# Machine-learning estimates for real and hypothetical materials

With ML-r2SCAN + SOC, we obtain for Rb6La6Cd3In2Sn3Te24 [P-1] an E_g (r2SCAN+SOC) of 1.10 eV.
Calculations on C15H17BrN2O [P-1] with ML-r2SCAN + SOC yield an E_g (r2SCAN+SOC) of 3.02 eV.
Calculations on Ho2Al2TeSeS4 [P4/nbm] with ML-r2SCAN + SOC (remark: 4f levels left out) yield an E_g (r2SCAN+SOC) of 1.81 eV.
With ML-r2SCAN + SOC, we obtain for Sr3Te2Se [I4/mmm] an E_g (r2SCAN+SOC) of 1.92 eV.
With ML-r2SCAN + SOC, we obtain for Ag4H14I2N2Pd [P21/c] an E_g (r2SCAN+SOC) of 1.60 eV.
Calculations on Na2N2O4 [P21/c] with ML-r2SCAN + SOC yield an E_g (r2SCAN+SOC) of 3.10 eV.
With ML-r2SCAN + SOC, we obtain for Ba(BF4)2 [Pnn2] an E_g (r2SCAN+SOC) of 8.42 eV.
With ML-r2SCAN + SOC, we obtain for HfSn3O5 [P21/c] an E_g (r2SCAN+SOC) of 1.70 eV.
Calculations on BaGeTa2O8 [C2/c] with ML-r2SCAN + SOC yield an E_g (r2SCAN+SOC) of 4.33 eV.
With ML-r2SCAN + SOC, we obtain for Ba2Sr9Nb2CuO17 [P-1] an E_g (r2SCAN+SOC) of 1.47 eV.
Calculations on C6O2F4 [P21/c] with ML-r2SCAN + SOC yield an E_g (r2SCAN+SOC) of 2.01 eV.
With ML-r2SCAN + SOC, we obtain for La(NH3)2Br3 [C2/m] an E_g (r2SCAN+SOC) of 4.05 eV.
With ML-r2SCAN + SOC, we obtain for KNa2V3O9 [P-1] an E_g (r2SCAN+SOC) of 3.17 eV.
With ML-r2SCAN + SOC, we obtain for CdZn2Cl2Br2 [P42/m] an E_g (r2SCAN+SOC) of 3.08 eV.
Calculations on NaF2 [Immm] with ML-r2SCAN + SOC yield an E_g (r2SCAN+SOC) of 2.24 eV.
Calculations on CsNaTlAsO4 [P3121] with ML-r2SCAN + SOC yield an E_g (r2SCAN+SOC) of 3.53 eV.
Calculations on Cs3SeTe3 [C2/m] with ML-r2SCAN + SOC yield an E_g (r2SCAN+SOC) of 0.78 eV.
Calculations on Dy4Ti3GeO14 [R-3m] with ML-r2SCAN + SOC (remark: 4f levels left out) yield an E_g (r2SCAN+SOC) of 3.32 eV.
Calculations on Cs3KRb4Ca8As8 [P4mm] with ML-r2SCAN + SOC yield an E_g (r2SCAN+SOC) of 1.66 eV.
With ML-r2SCAN + SOC, we obtain for La3IrCdS7 [Fddd] an E_g (r2SCAN+SOC) of 1.17 eV.
With ML-r2SCAN + SOC, we obtain for RbCaAsCl6 [P312] an E_g (r2SCAN+SOC) of 3.74 eV.
With ML-r2SCAN + SOC, we obtain for Si10H12BrNO3S [P21] an E_g (r2SCAN+SOC) of 3.34 eV.
With ML-r2SCAN + SOC, we obtain for RbBa2V5O15 [P21] an E_g (r2SCAN+SOC) of 3.12 eV.
Calculations on Hf6TiGeO16 [I-42m] with ML-r2SCAN + SOC yield an E_g (r2SCAN+SOC) of 3.91 eV.
With ML-r2SCAN + SOC, we obtain for K2TiF6 [C2/c] an E_g (r2SCAN+SOC) of 5.08 eV.
With ML-r2SCAN + SOC, we obtain for B16H22CdN4O8 [P-1] an E_g (r2SCAN+SOC) of 4.89 eV.
With ML-r2SCAN + SOC, we obtain for V15SbSi8O56 [R3] an E_g (r2SCAN+SOC) of 2.56 eV.
With ML-r2SCAN + SOC, we obtain for Sr4CdF10 [Pm] an E_g (r2SCAN+SOC) of 5.53 eV.
With ML-r2SCAN + SOC, we obtain for CaFe5O7F3 [Cmc21] an E_g (r2SCAN+SOC) of 1.67 eV.
Calculations on Pb12H14N2O4Cu [P-1] with ML-r2SCAN + SOC yield an E_g (r2SCAN+SOC) of 1.21 eV.
Calculations on Sr3Lu2O6 [I4/mmm] with ML-r2SCAN + SOC yield an E_g (r2SCAN+SOC) of 2.99 eV.
Calculations on NaCaTiTaO6 [P212121] with ML-r2SCAN + SOC yield an E_g (r2SCAN+SOC) of 3.01 eV.